Properties predicted by machine learning for real and hypothetical materials (not first-principles results)

MgSc4O7 (C2/c) was studied in ML-r2SCAN (remark: without LO-TO splitting), where its maximum zone-center phonon frequency (no LO-TO splitting) equals 723 cm-1.
Sr2TaO4 (P21/c) was studied in ML-r2SCAN+U (remark: without LO-TO splitting), where its maximum zone-center phonon frequency (no LO-TO splitting) equals 752 cm-1.
Within ML-r2SCAN, Na3Sr2TaO6 (P-3) (remark: without LO-TO splitting) is found to have a maximum zone-center phonon frequency (no LO-TO splitting) of 678 cm-1.
SrHf(GaO3)2 (R-3) was studied in ML-r2SCAN (remark: without LO-TO splitting), where its maximum zone-center phonon frequency (no LO-TO splitting) equals 701 cm-1.
Within ML-r2SCAN+U, LiTiI4 (P-1) (remark: without LO-TO splitting) is found to have a maximum zone-center phonon frequency (no LO-TO splitting) of 270 cm-1.
AgVO2F2 (P21/m) was studied in ML-r2SCAN (remark: without LO-TO splitting), where its maximum zone-center phonon frequency (no LO-TO splitting) equals 954 cm-1.
SrAlVO5 (C2/c) was studied in ML-r2SCAN (remark: without LO-TO splitting), where its maximum zone-center phonon frequency (no LO-TO splitting) equals 932 cm-1.
NaIBr4 (C2/c) was studied in ML-r2SCAN+rVV10 (remark: without LO-TO splitting), where its maximum zone-center phonon frequency (no LO-TO splitting) equals 212 cm-1.